Estimates for ideal, clean interfaces

With ML-r2SCAN+rVV10, we obtain for a film of fcc Ag (100) on tetragonal Zr$_{3}$Te (100) a W$_{sep}$ of 2.03 J/m².
With ML-r2SCAN+rVV10, we obtain for a film of fcc Pt (111) on bcc Li (110) a W$_{sep}$ of 3.47 J/m².
Calculations on the Au (001)/CeO$_{2}$ (110) interface with ML-r2SCAN+rVV10 (remark: this method failed a lab check: a work of adhesion's change between two substrates) yield a W$_{sep}$ of 0.92 J/m².
With ML-r2SCAN+rVV10, we obtain for a film of trigonal Ag$_{2}$F (10$\bar{1}$0) on rhombohedral NaScO$_{2}$ (10$\bar{1}$4) (remark: this method failed a lab check: work of separation) a W$_{sep}$ of 0.94 J/m².
With ML-r2SCAN+rVV10, we obtain for a film of tetragonal SnO (001) on cubic KHgF$_{3}$ (110) a W$_{sep}$ of 1.09 J/m².
Calculations on Fm-3m TiC(100) on Imm2 Cu2GeTe3(010) with ML-r2SCAN+rVV10 yield a W$_{sep}$ of 1.04 J/m².
Calculations on a film of TiSi$_{2}$ (111) [Fddd] on TaN (10$\bar{1}$1) [P$\bar{6}$m2] with ML-r2SCAN+rVV10 yield a W$_{sep}$ of 3.38 J/m².
Calculations on a film of cubic Li$_{3}$Sb (111) on cubic Rb$_{2}$S (111) with ML-r2SCAN+rVV10 yield a W$_{sep}$ of 0.47 J/m².
With ML-r2SCAN+rVV10, we obtain for the Pb (001)/BaO-terminated BaSnO$_{3}$ (001) interface (remark: this method failed a lab check: a work of adhesion's change between two substrates) a W$_{sep}$ of 0.52 J/m².
With ML-r2SCAN+rVV10, we obtain for Pnma SrSnO3(010) on Immm K2PtS2(001) a W$_{sep}$ of 0.6 J/m².
With ML-r2SCAN+rVV10, we obtain for a film of hexagonal Nb$_{3}$Se$_{4}$ (10$\bar{1}$0) on hexagonal Zr$_{5}$Al$_{3}$C (10$\bar{1}$0) a W$_{sep}$ of 1.65 J/m².
With ML-r2SCAN+rVV10, we obtain for a film of tetragonal Pd$_{4}$S (100) on hexagonal Co (0001) a W$_{sep}$ of 3.26 J/m².
Calculations on the Cu$_{3}$Au (111)/La-terminated La$_{2}$SiO$_{5}$ (010) interface with ML-r2SCAN+rVV10 (remark: this method failed a lab check: a work of adhesion's change between two substrates) yield a W$_{sep}$ of 0.9 J/m².
With ML-r2SCAN+rVV10, we obtain for a film of fcc Pt (100) on cubic LaSn$_{3}$ (100) a W$_{sep}$ of 3.8 J/m².
Calculations on a film of orthorhombic VB (010) on CsCl-type YbPd (111) with ML-r2SCAN+rVV10 yield a W$_{sep}$ of 3.42 J/m².
With ML-r2SCAN+rVV10, we obtain for a film of hexagonal Nb$_{2}$GaC (0001) on cubic BaSnO$_{3}$ (110) (remark: this method failed a lab check: work of separation) a W$_{sep}$ of 3.65 J/m².
With ML-r2SCAN+rVV10, we obtain for the Al (001)/Sn-terminated CaSnO$_{3}$ (010) interface (remark: this method failed a lab check: a work of adhesion's change between two substrates) a W$_{sep}$ of 2.48 J/m².
With ML-r2SCAN+rVV10, we obtain for a film of cubic YSe (100) on tetragonal TiH$_{2}$ (101) a W$_{sep}$ of 0.98 J/m².
Calculations on a film of hexagonal ZrNi$_{3}$ (0001) on rhombohedral LaAlO$_{3}$ (10$\bar{1}$1) with ML-r2SCAN+rVV10 (remark: this method failed a lab check: work of separation) yield a W$_{sep}$ of 1.72 J/m².
Calculations on AgMg(110) on NaCl(110) (rock salt structure) with ML-r2SCAN+rVV10 (remark: this method failed a lab check: a work of adhesion's change between two substrates) yield a W$_{sep}$ of 0.49 J/m².
Calculations on a film of hexagonal Ti (10$\bar{1}$0) on bcc Nb (100) with ML-r2SCAN+rVV10 yield a W$_{sep}$ of 4.24 J/m².
Calculations on a film of hexagonal TiB$_{2}$ (10$\bar{1}$2) on hexagonal Ru$_{2}$B$_{3}$ (10$\bar{1}$0) with ML-r2SCAN+rVV10 yield a W$_{sep}$ of 4.89 J/m².
Calculations on the Pd (111)/C49-type TiSi$_{2}$ (111) interface with ML-r2SCAN+rVV10 (remark: this method has passed no lab check, and failed one on pairs that react) yield a W$_{sep}$ of 4.1 J/m².
With ML-r2SCAN+rVV10, we obtain for a film of cubic Co$_{2}$MnSi (110) on cubic YPt$_{3}$ (110) a W$_{sep}$ of 4.32 J/m².